Estimated by a model fitted to DFT

- monoclinic HfO2 in P21/c, N on O's site next to interstitial Ni: estimated HSE06 binding energy (energy released on pairing) for neutral defects 2.44 eV
- 4H-SiC, lanthanum replacing silicon next to chromium in an interstitial position: ML-predicted HSE06 binding energy (energy released on pairing) for La_Si[-] + Crᵢ[0] -> (La_Si–Crᵢ)[-] 0.61 eV